Estimates, from a fitted model

For each compound: ML-estimated shear modulus μ [gigapascals]; ML-estimated tensile modulus [GPa]; ML-estimated melting point [K]
CaFe(CO3)2 (C2/c) | 40, 100, 1251
Si2Ni5N3 | 80, 230, 1337
Gd1.84Sc0.16AlNi2 | 34, 90, 1300
BiAs | 21, 57, 716
BaDy2Al2O7 | 100, 230, 2055
Sn0.93Al0.07O2 | 100, 260, 2001
BiNbPb2O8 | 47, 120, 1359
Sr(HO)2 | 20, 48, 1016
SrY2Fe2O7 | 73, 190, 1973
La0.6Nd0.4O4N (Pcca) | 27, 69, 1221
V0.69Nb0.31 | 40, 110, 2056
Cd0.02In0.98Te0.03As0.97 | 27, 67, 1130
Li2NiMo2O8 | 41, 110, 1292
MgCrS4 | 28, 71, 1196
MgNi2F6 | 51, 130, 1530
ZnZrNi2Sb2 | 49, 130, 1375